Surrogate-model predictions

[ML-predicted r²SCAN+rVV10] Ti (0001) (P63/mmc) on KBr (110) (Fm-3m) (remark: this method failed a lab check: work of separation): work of separation = 0.65 J/m²